Estimates, from a fitted model

For each compound: ML-estimated melting point [kelvin]; ML-estimated formation enthalpy [eV/atom]; ML-estimated heat conductivity [W/(m K)]; ML-estimated atomic volume Ω [Å³]
KH<sub>5</sub>N<sub>2</sub>, 459, -0.28, 2.71, 10.70
PbZr<sub>3</sub>, 1794, -0.38, 10.0, 22.6
InKCl<sub>4</sub>, 649, -1.7, 1.08, 30.0
Mo<sub>2</sub>O<sub>5</sub>, 1154, -1.9, 4.91, 15.02
AgNa, 626, 0.01, 100, 22.9
Co<sub>3</sub>Nd<sub>2</sub>Sb<sub>5</sub>, 1485, -0.64, 9.2, 21.4
Bi<sub>2</sub>Ni, 821, -0.02, 17.7, 23.3
CeRb<sub>8</sub>O<sub>6</sub>, 1096, -1.8, 1.18, 23.3
NaH<sub>4</sub>F<sub>5</sub>, 314, -2.0, 2.56, 10.64
Ho0.99Lu0.01, 1718, -0.08, 10.0, 31.2
InScO<sub>3</sub>, 2411, -2.9, 13.5, 12.48
MoNb<sub>2</sub>O<sub>7</sub> (C2/m), 1657, -2.6, 3.14, 12.98
Ag<sub>3</sub>Ga<sub>3</sub>Sr<sub>2</sub>B<sub>4</sub>S<sub>14</sub>, 1147, -0.9, 0.75, 20.5
Si<sub>4</sub>Pd<sub>3</sub>, 1210, -0.44, 31.5, 15.20
HoTa6N6, 2811, -1.3, 17.4, 11.78
ScAu<sub>4</sub>, 1510, -0.53, 49.8, 17.26
Co<sub>3</sub>Cr, 1611, 0.04, 33.3, 10.95
NdHf (R-3m), 1654, -0.07, 12.3, 28.2
Fe<sub>4</sub>C<sub>3</sub>, 1531, 0.07, 11.3, 8.91
Li<sub>2</sub>GeRh<sub>2</sub>, 1238, -0.52, 32.7, 13.61
PdBa<sub>2</sub>Cl<sub>6</sub>, 965, -2.2, 0.99, 28.0
Zr<sub>4</sub>Ge, 1966, -0.54, 12.9, 21.2
H7Mg2Rb3 (I4/mmm), 781, -0.35, 2.82, 16.88
Na<sub>3</sub>PNO<sub>15</sub>, 457, -0.9, 1.35, 14.61
NRb4RbF2, 726, -1.4, 0.74, 29.7
SbI5, 424, -0.17, 0.486, 44.0
Zn2Te4Si, 1121, -0.41, 2.31, 29.3
NiCo<sub>2</sub>Zr, 1553, -0.36, 28.3, 13.31
NdK<sub>3</sub>F<sub>6</sub>, 1278, -3.5, 1.78, 18.99
Al<sub>4</sub>BaO<sub>7</sub>, 2190, -3.5, 3.57, 13.35
Ag2HgSnS4, 1104, -0.30, 0.72, 24.3
Rb3TbH6, 885, -0.40, 1.82, 20.6